{"formula": "Pb(111) on KBr(110) (rock salt type)", "xc": "ML-r2SCAN+rVV10", "remark": "this method failed a lab check", "work of separation [J/m²]": 0.26}
{"formula": "amorphous Si0.6Ca0.23P0.17O1.855", "xc": "ML-r2SCAN+rVV10", "remark": "a learned potential made the glass", "formation energy [eV/atom]": -2.97}
{"formula": "HfGe2S6 (0001) surface", "sg": "P-31m, No. 162", "xc": "ML-r2SCAN+rVV10", "ionization potential [eV]": 6.73}
{"formula": "a-SiO2/a-HfO2 interface with Nb–Sc oxide interlayer (cation ratio 75:25)", "xc": "ML-r²SCAN", "remark": "a learned potential made the glass; this method failed a lab check; the HfO2 is largely crystalline", "threshold shift [V]": -0.144}
{"formula": "CdTeO4·H2O", "sg": "P21/c", "xc": "ML-r²SCAN", "hole mass [m_e]": 4.3}
{"formula": "Ni9Sn", "sg": "Amm2, No. 38", "xc": "ML-r²SCAN", "bulk modulus [GPa]": 198}
{"formula": "CaCdTi2O6", "sg": "C2/c", "xc": "ML-r²SCAN", "mean electron mass [electron masses]": 2.13}
{"formula": "I4/mmm TiAl3(112) on I-42d MgSiAs2(101), fit 2", "xc": "ML-r2SCAN+rVV10 with HSE06 band edges", "remark": "this method failed a lab check", "electron barrier [eV]": 0.82}